Output of a DFT surrogate for materials that may not exist

With ML-r²SCAN, we obtain for Al1 Au8 Cr1 Ta2 [Cm, No. 8] an elastic modulus c13 of 128 GPa.

With ML-r²SCAN, we obtain for Mn3Ni [P-4m2] a volume-normalized absorption cross section of a small nanosphere in water (400–700 nm) of 11.6 μm²/μm³.

With ML-HSE, we obtain for As2Se5 [P1] a predicted fundamental gap including spin–orbit effects of 1.83 eV.

Calculations on O12 S1 Sm6 [R-3, No. 148] with ML-r2SCAN + SOC yield a spin splitting of the valence band of 0.00 meV.

With ML-r2SCAN+rVV10, we obtain for Pb5 S6 Sr1 [C2/m, No. 12] an elastic modulus c12 of 30 GPa.

Calculations on As2 Co6 O12 Ra3 [P2₁, No. 4] with ML-r2SCAN+U yield an electron mass parallel to the c-axis of 0.93 mₑ.

With ML-r2SCAN+U and HSE06, we obtain for SrCaCoNbO6 [Pc] a ν of the strongest IR band of 426 1/cm.

Calculations on Cs1 Ge1 O5 Pa1 [P2, No. 3] with ML-r²SCAN yield a predicted volumetric deformation potential of the energy gap of -1.74 eV.

With ML-r2SCAN with HSE06 band edges, we obtain for the Na self-interstitial in ordered Na₁.₅Rb₀.₅O [Ibam, No. 72] (remark: further charges may be stable) a donor ionization energy (+/0) of 0.01 eV.

With ML-r²SCAN, we obtain for RuCo4Te8 [P-3m1] a net magnetic moment μ of 0.001 Bohr magnetons per atom.

With ML-r2SCAN shifted to the HSE06 gap, we obtain for As1 Mo2 O8 Tl1 [P-3, No. 147] a refractive index n (λ → ∞) of 2.07.

With ML-r²SCAN, we obtain for Ga2 Ir9 Sb1 [P4/mmm, No. 123] a first (lowest) plasmon energy of 22.0 eV.